According to ML-r²SCAN, Mg5Zn5SbAsAu12 (Cc) has a stiffness matrix element C<sub>44</sub> of 25.2 GPa.

At the ML-r2SCAN+rVV10 level, ZnHgTe<sub>2</sub> (Pmn2<sub>1</sub>) shows a stiffness matrix element C<sub>44</sub> of 17.4 GPa.

At the ML-r²SCAN level, Ba4Ta3In3GaIr4Rh3 (P1) shows a stiffness matrix element C<sub>44</sub> of 30.4 GPa.

At the ML-r²SCAN level, Mn<sub>2</sub>La<sub>4</sub>Te (Cmcm) shows a stiffness matrix element C<sub>44</sub> of 20.1 GPa.

At the ML-r2SCAN+rVV10 level, Ni(C2H4)3(CO3)2 (P-3c1) shows a stiffness matrix element C<sub>44</sub> of 8.8 GPa.

According to ML-r²SCAN, Te<sub>4</sub>Au<sub>3</sub>Mn (Pmm2) has a stiffness matrix element C<sub>44</sub> of 12.4 GPa.

According to ML-r2SCAN+rVV10, In<sub>5</sub>AuS<sub>8</sub> (F-43m) has a stiffness matrix element C<sub>44</sub> of 32.8 GPa.

At the ML-r²SCAN level, FeInPd<sub>4</sub>Sc<sub>2</sub> (P4/mmm) shows a stiffness matrix element C<sub>44</sub> of 59.8 GPa.

According to ML-r²SCAN, TiWSi (P-62m) has a stiffness matrix element C<sub>44</sub> of 132.8 GPa.

According to ML-r²SCAN, Al<sub>6</sub>In<sub>17</sub>YO<sub>36</sub> (P1) has a stiffness matrix element C<sub>44</sub> of 74.6 GPa.

According to ML-r²SCAN, CuPd<sub>3</sub>Hf<sub>2</sub> (P4mm) has a stiffness matrix element C<sub>44</sub> of 66.4 GPa.

At the ML-r²SCAN level, RhYGe<sub>2</sub> (Cmcm) shows a stiffness matrix element C<sub>44</sub> of 37.1 GPa.